Estimates for ideal, clean interfaces

AgInO₂ (011̄2) [R3̄m] on top of BP (100) [F4̄3m]
functional: ML-estimated r2SCAN+rVV10
ideal work of separation: 2.69 J/m2